Properties predicted by machine learning for known or invented materials (not first-principles results)

## solid solution of lithium in copper at a temperature of 500 K
ML-DFT (r2SCAN) results
free energy of segregation to grain boundaries: -0.25 eV

## Ba in hcp Co at 400 K
ML-DFT (r2SCAN) results
free energy of segregation to grain boundaries: -2.07 eV

## solid solution of technetium in copper at a temperature of 450 K
ML-DFT (r2SCAN) results
free energy of segregation to grain boundaries: -0.30 eV

## Pd in Ir at 800 K
ML-DFT (r2SCAN) results
free energy of segregation to grain boundaries: -0.33 eV

## solid solution of lead in gold at a temperature of 550 K
ML-DFT (r2SCAN) results
free energy of segregation to grain boundaries: -0.48 eV

## solid solution of hydrogen in tantalum at a temperature of 650 K
ML-DFT (r2SCAN) results
free energy of segregation to grain boundaries: -0.61 eV

## solid solution of phosphorus in molybdenum at a temperature of 700 K
ML-DFT (r2SCAN) results
free energy of segregation to grain boundaries: -1.78 eV

## solid solution of mercury in tungsten at a temperature of 550 K
ML-DFT (r2SCAN) results
free energy of segregation to grain boundaries: -1.78 eV

## S solute in hcp Co at 550 K
ML-DFT (r2SCAN) results
free energy of segregation to grain boundaries: -0.97 eV

## solid solution of boron in iridium at a temperature of 500 K
ML-DFT (r2SCAN) results
free energy of segregation to grain boundaries: -1.69 eV

## solid solution of lanthanum in iridium at a temperature of 700 K
ML-DFT (r2SCAN) results
free energy of segregation to grain boundaries: -2.20 eV

## solid solution of hydrogen in titanium at a temperature of 850 K
ML-DFT (r2SCAN) results
free energy of segregation to grain boundaries: 0.01 eV